Approximate values from a learned model (not calculations):

ML-r2SCAN+rVV10 gives C20H32Ag2N6O6P2 (space group P-1) a Debye velocity of 2.02 km s⁻¹.
ML-DFT (r2SCAN) predicts that Fe3Pt2Pd (space group Cmmm) has a Debye velocity of 2.81 km s⁻¹.
ML-DFT (r2SCAN) gives beta-strontium monouranate a Debye velocity of 2.77 km s⁻¹.
ML-r2SCAN+rVV10 gives Cs3OI (space group P63/mmc) a Debye velocity of 1.34 km s⁻¹.
ML-r2SCAN+rVV10 predicts that V3H10Ta10O (space group P-1) has a Debye velocity of 2.81 km s⁻¹.
ML-DFT (r2SCAN) predicts that CuLa2Bi6 (space group P6/mmm) has a Debye velocity of 1.32 km s⁻¹.
ML-r2SCAN+rVV10 gives C12H10Ir2N4O8 (space group P21/c) a Debye velocity of 1.96 km s⁻¹.
ML-r2SCAN+rVV10 gives InGa3Ge8O24 (space group P-1) a Debye velocity of 3.82 km s⁻¹.
ML-r2SCAN+rVV10 predicts that C12H12Cu3Pd8 (space group P-1) has a Debye velocity of 2.43 km s⁻¹.
ML-DFT (r2SCAN) gives La2Ga4SSi3 (space group P-4m2) a Debye velocity of 2.60 km s⁻¹.
ML-r2SCAN+U predicts that TlFeW2O8 (space group P-3m1) has a Debye velocity of 2.14 km s⁻¹.
ML-DFT (r2SCAN) gives Y2Np7Ag7S17 (space group P-1) a Debye velocity of 2.25 km s⁻¹.